Output of a DFT surrogate for possibly hypothetical materials.

According to ML-r2SCAN+rVV10, monoclinic Bi2Cs6LaS12Y3 [C2, #5] has an effective mass of holes of 1.79 m₀. At the ML-r2SCAN+rVV10 with HSE06 band edges level, orthorhombic AlInN2(010) [wurtzite (10-10)] with a cubic MgAu(110) overlayer (remark: this method failed a lab check) shows a Schottky barrier to the conduction band of 0.86 eV. According to ML-HSE06+SOC, Zn0.3125Cd0.6875Se/AlAs on ZnSe0.9375Te0.0625(110) (remark: this method failed a lab check) has a conduction band lineup (AlAs measured from Zn0.3125Cd0.6875Se) of 0.70 eV. At the ML-r2SCAN+U+rVV10 level, trigonal HgI6NpV [P312, #149] shows an electron effective mass of 11.0 m₀. At the ML-HSE06+SOC level, the junction between In0.375Al0.1875Ga0.4375Sb and Hg0.25Cd0.75Se, coherently strained to (001)-oriented CdS0.6875Te0.3125 (remark: this method failed a lab check) shows a conduction band lineup (Hg0.25Cd0.75Se measured from In0.375Al0.1875Ga0.4375Sb) of -1.01 eV. According to an ML model of a dielectric-dependent hybrid+SOC, the junction between Ba0.5Sr0.5TiO3 and SrHf0.75Sn0.25O3, coherently strained to (001)-oriented SrTiO3 (remark: this method failed a lab check) has a conduction band lineup (SrHf0.75Sn0.25O3 measured from Ba0.5Sr0.5TiO3) of 2.59 eV. At the ML-GGA-PBEsol level, the (010) surface of Cr5Ge4 [Pnma] shows a work function Φ of 4.79 eV. At the ML-r²SCAN level, the (21-31) surface of HfHg(BO3)2 [R-3] shows a surface energy γ of 0.80 J m⁻².